Estimates, from a fitted model

For each compound: ML-estimated lattice component of the thermal conductivity [W/(m K)]; ML-estimated highest zone-center phonon frequency [cm⁻¹]
PbS₀.₄Se₀.₆: 1.38 69.6
NiSb₂Os: 4.21 263
zirconium gallium antimonide Zr₅GaSb₃: 4.37 281
copper magnesium sulfide CuMgS₂: 4.83 380
FeSb2Se: 2.90 260
rhombohedral GeFe₀.₄Bi₀.₆Te₃ (R-3, no. 148): 0.85 274
Yb₀.₉₄Fe₄Sb₂.₄₁₄Bi₉.₆₅₆: 0.81 205
rhombohedral InSeTe₃ (R-3, no. 148): 0.71 197
barium cobalt indium antimonide Ba₉Co₂In₃Sb₁₁: 0.79 197
Ge3Os: 4.21 281
B0.01Al0.99P (R3m): 41.6 493
zirconium cobalt silicide ZrCoSi: 11.3 401
niobium vanadium nickel antimonide Nb₀.₃₇₄V₀.₄₇₆NiSb: 4.12 288
calcium indium antimonide Ca₃InSb₃: 1.11 219
TaSeO: 7.4 580
dysprosium palladium silicide DyPd₂Si₂: 7.1 434